| Crystal | Symmetry | Functional | Result |
|---|---|---|---|
| Al3MgZn4 (10-11) | No. 146 | ML-RPBE | adsorption energy of CH3 by RPBE 0.84 eV |
| AlFeCuHO4 | R-3m | ML-r2SCAN, quasi-harmonic to first order | mean linear thermal expansion at 300 K by r2SCAN 6.7 10⁻⁶/K |
| NiO3V | No. 2 | ML-r2SCAN+U | hole mass 8.9 m_e |
| BaIn2PdSi | No. 107 | ML-r2SCAN | bulk modulus 64 GPa |